Estimated by a model fitted to DFT

{"formula": "TaSi2(0001) deposited on TbAs(100)", "xc": "estimated r2SCAN+rVV10", "ideal work of separation (W_sep) [J m⁻²]": 1.91}
{"formula": "SrSn(010) deposited on TiRu(111)", "xc": "estimated r2SCAN+rVV10", "ideal work of separation (W_sep) [J m⁻²]": 2.01}
{"formula": "Fm-3m Rh(100) on F-43m InSb(110)", "xc": "estimated r2SCAN+rVV10", "remark": "this method failed a lab check: work of separation", "ideal work of separation (W_sep) [J m⁻²]": 2.81}
{"formula": "film of Nb(110) on graphite-structured C(0001)", "xc": "estimated r2SCAN+rVV10", "remark": "this method failed its lab check", "separation work [J m⁻²]": 1}
{"formula": "film of Hf(0001) on TaN-terminated Ta2N(10−11)", "xc": "estimated r2SCAN+rVV10", "remark": "this method has passed no lab check, and failed one on pairs that react", "separation work [J m⁻²]": 3.83}
{"formula": "Pnma LaLuO3(100) on F-43m AlAs(110)", "xc": "estimated r2SCAN+rVV10", "ideal work of separation (W_sep) [J m⁻²]": 2.02}
{"formula": "KBr(110) deposited on SnTe(110)", "xc": "estimated r2SCAN+rVV10", "ideal work of separation (W_sep) [J m⁻²]": 0.45}
{"formula": "Pm-3m TbZn(100) on P6422 TaSi2(10-11)", "xc": "estimated r2SCAN+rVV10", "ideal work of separation (W_sep) [J m⁻²]": 3.57}